Estimates for ideal, clean interfaces

Within ML-r²SCAN+rVV10, rock-salt KF(100) on orthorhombic SrCO3(101) is found to have a separation work of 0.54 J/m2.

fcc Th(111) on SiC(110) [F-43m] was studied in ML-r²SCAN+rVV10 (remark: this method failed a lab check: work of separation), where its separation work equals 3.32 J/m2.

TaN(11-20) [P-6m2] on tetragonal InGaP2(100) [zincblende (110)] was studied in ML-r²SCAN+rVV10 (remark: this method failed a lab check: work of separation), where its separation work equals 1.8 J/m2.

Au(001) on YB6(111) (calcium hexaboride structure) was studied in ML-r²SCAN+rVV10 (remark: this method has passed no lab check, and failed one on pairs that react), where its ideal work of separation (W_sep) equals 1.97 J/m2.

cubic Ir(111) on hexagonal Pd2Ge(10-10) was studied in ML-r²SCAN+rVV10, where its separation work equals 3.6 J/m2.

Pm-3n Nb3Sn(110) on F-43m ScNiBi(110) was studied in ML-r²SCAN+rVV10 (remark: this method failed a lab check: work of separation), where its separation work equals 2.94 J/m2.

Within ML-r²SCAN+rVV10, Cmcm NbB(111) on P21/c Pt5Se4(001) is found to have a separation work of 2.69 J/m2.

Within ML-r²SCAN+rVV10, cubic Yb(110) on cubic FeRh(110) is found to have a separation work of 2.12 J/m2.

Within ML-r²SCAN+rVV10, hexagonal Co(0001) on orthorhombic Ti9Se2(010) is found to have a separation work of 3.21 J/m2.

Within ML-r²SCAN+rVV10, cubic Ir(110) on tetragonal Ni3P(101) is found to have a separation work of 4.35 J/m2.

Within ML-r²SCAN+rVV10, MAX-phase Ti2GaN(10-10) on orthorhombic BaPd(010) is found to have a separation work of 1.13 J/m2.

P63/mmc Nb2GaC(0001) on I4/mmm Hf3Te2(001) was studied in ML-r²SCAN+rVV10, where its separation work equals 2.04 J/m2.